# Learned estimates of DFT results for known or invented materials (not simulated directly)

Cu3Zn7 [C2/m] by ML-r2SCAN → estimated band gap 0.00 eV
La<sub>3</sub>BS<sub>6</sub> [Cmc2<sub>1</sub>] by ML-r2SCAN → mean electron effective mass 1.22 electron masses
Ag2BeSnSe4 [I-4], Al on Sn's site, in the growth that favours it most by ML-r2SCAN+rVV10 with HSE06 band edges (remark: further charges may be stable) → formation energy with Fermi level in mid gap 0.21 eV
SrCaP2 [P-62m], N on P's site by ML-HSE06 (remark: further charges may be stable) → transition level above valence band (+1/0) 0.24 eV
Y<sub>2</sub>TeO<sub>2</sub> [Immm] by ML-HSE06+D3 → estimated band gap 2.41 eV
C(111) (diamond structure)/Pt(111) interface by ML-r2SCAN+rVV10 with HSE06 band edges → electron barrier 3.94 eV
amorphous La42B34Si19Al5 oxide by ML-r2SCAN+rVV10 (remark: a learned potential made the glass) → density 4.46 g/cm³
amorphous Sc75Li25 oxide by ML-r2SCAN+rVV10 (remark: a learned potential made the glass) → formation energy -3.49 eV/atom
Mo-terminated MoB<sub>2</sub>(0001) (rhombohedral MoB<sub>2</sub> type)/Mo(110) interface by ML-r2SCAN+rVV10 (remark: this method failed a lab check) → work of separation 5.64 J/m²
ZrRh<sub>3</sub>/c-BN(001) Schottky contact by ML-r2SCAN with HSE06 band edges (remark: this method failed a lab check) → electron barrier 3.64 eV
Y<sub>6</sub>Os<sub>5</sub>Ga [P-1] by ML-r2SCAN → shear modulus 47.5 GPa
Ga<sub>2</sub>GeO<sub>4</sub>F<sub>2</sub> [Pnma], Zr<sub>Ga</sub> center by ML-HSE06 (remark: further charges may be stable) → transition level above valence band (0/-1) 5.17 eV
MnS<sub>6</sub>O<sub>13</sub> [R-3] by ML-r2SCAN+U → estimated band gap 3.25 eV
Mg4Ti [I4/mmm] by ML-r2SCAN → plasma frequency 4.34 eV
Lu<sub>3</sub>SbO<sub>7</sub> [Cmcm] by ML-r2SCAN → bulk modulus 177 GPa
ZnCoSe<sub>2</sub> [I-42d], (102) facet, from the bulk band edges by ML-HSE06 → ionization potential 6.39 eV